monoclinic NbBi3 (P21/m); ML-r2SCAN+rVV10; reflectance at 650 nm: 55.1 %
rhombohedral SrMg2In (R-3m); ML-r²SCAN; reflectance at 650 nm: 64.3 %
tetragonal Hf2GaRh (P4/mmm); ML-r²SCAN; reflectance at 650 nm: 55.6 %
monoclinic Nd6Ir5Al (C2/m); ML-r2SCAN+rVV10; reflectance at 650 nm: 56.0 %
ScZn (R-3m); ML-r2SCAN+rVV10; reflectance at 650 nm: 50.8 %
tetragonal La2Rh3AuAs4 (P-4m2); ML-r²SCAN; reflectance at 650 nm: 43.5 %
monoclinic V5Ti5Cr2 (C2/m); ML-r²SCAN; reflectance at 650 nm: 53.2 %
SrMg2Al2SnRh12 (P4/mmm); ML-r²SCAN; reflectance at 650 nm: 66.7 %